Machine-learning estimates, not calculations

When a nearest-neighbor pair of a Se_O substitution and Na in place of one Al atom in α-Al2O3 is calculated with surrogate HSE06, the energy lowering upon pairing, Na_Al(-2) + Se_O(0) → Na_Al–Se_O(-2) is 0.35 eV. We ran surrogate HSE06 on a complex of substitutional Ta on the Ga sublattice and a Mn interstitial in monoclinic Ga2O3 and found that its binding energy (positive if they attract) (Ta_Ga(+1) + Mn_i(+1) → Ta_Ga–Mn_i(+2)) is -0.1 eV. We ran ML-predicted DFT-HSE06 on a defect pair of F on the C site and the vanadium interstitial in 4H-SiC and found that its binding energy (positive if they attract) (F_C(+1) + vanadium_i(0) → F_C–vanadium_i(+1)) is 1.89 eV. We ran estimated HSE06 on Fe at an interstitial site adjacent to Nb occupying one Hf site in monoclinic HfO2 (remark: shallow levels aren't counted) and found that its thermodynamic charge transition level (+4/+3) from the valence band is 1.53 eV.